Estimates, from a fitted model

# ML-estimated band gap energy [eV]; ML-estimated volume per atom [Å³]; ML-estimated incompressibility [GPa]; ML-estimated highest phonon frequency [cm⁻¹]; ML-estimated total thermal conductivity [W/mK]
Sr2Ta4Zn3AsN9, 1.50, 13.36, 149, 779, 2.59
NaBi0.8Sb0.2Zr2S6, 1.51, 22.9, 43.5, 380, 0.90
EuMgGeSe4 (Ama2), 2.15, 26.5, 38.1, 306, 1.08
orthorhombic Mg0.58Mn0.42SiN2 (Pna21), 3.92, 10.91, 176, 979, 11.1
V1.6P0.4O5, 2.16, 12.66, 66, 1166, 2.70
SrGa2Ge0.8Si0.2S6, 3.32, 22.4, 44.4, 494, 0.91
In1.9Sn0.1O3, 3.67, 12.84, 175, 677, 7.0
Zn0.55S0.5Ga0.45P0.5, 2.60, 20.1, 80, 385, 12.5
F2, 6.13, 15.15, 4.01, 1108, 2.33
KLa3S5, 2.81, 25.9, 52, 319, 1.30
ZnSe0.95O0.05, 2.49, 22.2, 66, 294, 6.5
Tl1.5K0.5Cu2SnS4, 1.42, 22.9, 35.6, 360, 0.57
KBiTe2, 0.58, 36.3, 28.4, 132, 0.78
MgCd3Se4, 2.28, 27.5, 52, 280, 3.23
NaGaTe0.41Se1.59, 2.38, 25.8, 30.1, 278, 1.01
platinum(II) sulfate (PtSO4), 2.83, 13.96, 28.2, 1139, 6.6